Estimates for ideal, clean interfaces

We ran estimated r2SCAN+rVV10 on the TmMg(100)/Ba2ZrO4(001) interface (remark: this method failed a lab check: work of separation) and found that its work of separation is 1.44 J/m². We ran estimated r2SCAN+rVV10 on the Ru5Si3(100)/InSbS3(001) interface (remark: this method failed a lab check: work of separation) and found that its work of separation is 2.9 J/m². When the molybdenum monoboride (001)/cuprous chromite (1-102) interface is calculated with estimated r2SCAN+rVV10 (remark: this method failed a lab check: work of separation), the work of separation is 2.33 J/m². We ran estimated r2SCAN+rVV10 on Fdd2 PtF4(010) on P212121 ZnO2H2(010) and found that its work of separation is 1.29 J/m². When the calcium molybdate (001)/bismuth metasilicate (100) interface is calculated with estimated r2SCAN+rVV10, the work of separation is 1.21 J/m². We ran estimated r2SCAN+rVV10 on the aluminum(111)/hafnium trisulfide (001) interface (remark: this method failed a lab check: work of separation) and found that its work of separation is 0.68 J/m². When Sr(111) on SiO2(110) (rutile structure) is calculated with estimated r2SCAN+rVV10 (remark: this method failed a lab check: a work of adhesion's change between two substrates), the work of separation is 1.22 J/m². We ran estimated r2SCAN+rVV10 on the lanthanum(111)–gallium oxide (100) (β-gallia structure) interface (remark: this method failed a lab check: a work of adhesion's change between two substrates) and found that its work of separation is 1.53 J/m². We ran estimated r2SCAN+rVV10 on the cuprous oxide (111)/scandium oxysulfide (0001) interface and found that its work of separation is 1.19 J/m². We ran estimated r2SCAN+rVV10 on the cobalt monogermanide (001)/thorium dioxide (111) interface (remark: this method failed a lab check: work of separation) and found that its work of separation is 1.61 J/m². When the niobium digermanide (10-11)/BiGaO3(001) interface is calculated with estimated r2SCAN+rVV10 (remark: this method failed a lab check: work of separation), the work of separation is 1.22 J/m². We ran estimated r2SCAN+rVV10 on the lanthanum yttrium oxide (110)/potassium antimonide (10-10) interface and found that its work of separation is 0.76 J/m². We ran estimated r2SCAN+rVV10 on the gadolinium vanadate (100)/xenon(111) interface and found that its work of separation is 0.16 J/m². We ran estimated r2SCAN+rVV10 on the zirconium monotelluride (10-10)/ditantalum boride (101) interface and found that its work of separation is 2 J/m². We ran estimated r2SCAN+rVV10 on the sodium bromide (110)/potassium tetrachloroplatinate (201) interface and found that its work of separation is 0.24 J/m². When the Ti3AlC(100)/titanium dioxide (100) [P42/mnm] interface is calculated with estimated r2SCAN+rVV10 (remark: this method failed a lab check: work of separation), the work of separation is 2.21 J/m². We ran estimated r2SCAN+rVV10 on I4/mmm La2BiO2(101) on P-3m1 PdTe2(0001) and found that its work of separation is 0.92 J/m². When the Nb3B4(101)/germanium(111) interface is calculated with estimated r2SCAN+rVV10 (remark: this method failed a lab check: work of separation), the work of separation is 2.92 J/m². When the scandium diboride (11-20)/aluminum arsenide (110) interface is calculated with estimated r2SCAN+rVV10 (remark: this method failed a lab check: work of separation), the work of separation is 1.92 J/m². When the cubic copper(I) iodide (110)/iron diselenide (010) interface is calculated with estimated r2SCAN+rVV10, the work of separation is 0.38 J/m². We ran estimated r2SCAN+rVV10 on the KAgO(101)/zinc fluoride (101) interface and found that its work of separation is 0.81 J/m². When the Sr2SnS4(010)/lithium zinc phosphide (110) interface is calculated with estimated r2SCAN+rVV10, the work of separation is 0.84 J/m². When the iron rhodium (110)/tetragonal yttrium disilicide (001) interface is calculated with estimated r2SCAN+rVV10, the work of separation is 3.12 J/m². We ran estimated r2SCAN+rVV10 on I41md NbP(103) on Immm Nb3B4(101) and found that its work of separation is 4.3 J/m². When the TiRe(100)/tantalum(100) interface is calculated with estimated r2SCAN+rVV10, the work of separation is 5.44 J/m². When F-43m BN(111)B on Pnma BaI2(001) is calculated with estimated r2SCAN+rVV10, the work of separation is 0.73 J/m². We ran estimated r2SCAN+rVV10 on P4mm PbTiO3(100) on P-3m1 SrZn2As2(10-11) and found that its work of separation is 1.22 J/m². We ran estimated r2SCAN+rVV10 on the ScPt(110)/beryllium oxide (11-20) interface (remark: this method failed a lab check: work of separation) and found that its work of separation is 0.78 J/m². We ran estimated r2SCAN+rVV10 on the nickel monosilicide (111)/hafnium(10-11) interface and found that its work of separation is 5.06 J/m². We ran estimated r2SCAN+rVV10 on the HoTl(110)/LaMg3(111) interface and found that its work of separation is 1.79 J/m². We ran estimated r2SCAN+rVV10 on the strontium oxide (100)/t-ZrO2(101) interface and found that its work of separation is 0.72 J/m². We ran estimated r2SCAN+rVV10 on the iron(111)/niobium-germanium(111) interface and found that its work of separation is 4.96 J/m².